Compound, Space group, System, Theory, Remark, Result
orthorhombic CaMnGe, Pnma, "(001) surface, from the bulk band edges", ML-HSE, -, ionization energy 2.83 eV
Xe(111) [Fm-3m]/Si(110) [Fd-3m] heterointerface, -, -, ML-r²SCAN+rVV10 with HSE06 band edges, -, ΔE_v (film relative to the substrate) -2.94 eV
trigonal Ba2U2Cu2AsPO13, P-3c1, -, ML-r²SCAN, -, E_form -2.54 eV per atom
orthorhombic AgMg2SbSe4, Pmn2_1, (110) surface, ML-r²SCAN, -, ionization energy 5.75 eV
orthorhombic Fe10Al3B8, Immm, -, ML-r²SCAN, -, E_form -0.27 eV per atom
amorphous SiO2/HfO2 with an oxide layer of 75% Tb and 25% Pr, -, -, ML-r²SCAN, a learned potential made the glass; this method failed a lab check; the HfO2 is largely crystalline, V_th shift -0.470 V
trigonal Al3SiCN3, P3m1, at 300 kelvin, ML-r²SCAN, -, monoisotopic lattice thermal conductivity 238 W/mK
orthorhombic PbLu2S4, Pnma, (100) surface, ML-r²SCAN, -, ionization energy 5.41 eV
C8H12N12, P21/c, -, ML-HSE, -, predicted bandgap 4.40 eV
amorphous Ti2Ta2O9 on monolayer WS2, -, -, ML-r²SCAN with hybrid band edges, a learned potential made the glass; this method failed a lab check, "conduction band offset (CBO, the insulator minus the semiconductor) 0.33 eV"
monoclinic C15H12N2O2, P2_1, -, ML-r²SCAN+rVV10, -, average electron effective mass 6.9 m_0
rhombohedral Mg3GeO6, R-3, at 300 kelvin, ML-r²SCAN, -, monoisotopic lattice thermal conductivity 9.8 W/mK
orthorhombic Sr2GaTiS5, Cmc2_1, S-on-Ga antisite defect, ML-r²SCAN with HSE06 band edges, further charges may be stable, E(+1/0) - E_VBM 0.59 eV
tetragonal Sc4Co3Ru, P4/mmm, "neutral Sc vacancy, Sc-rich", ML-r²SCAN, -, formation energy 3.47 eV
rhombohedral Pb3VO6, R-3, -, ML-r²SCAN+U and PBEsol+U, -, ε_∞ 7.52
amorphous 79.5SiO₂–12Ta₂O₅–8.4La₂O₃ (mol%), -, -, an ML model of a learned potential, -, density ρ 3.80 g/cc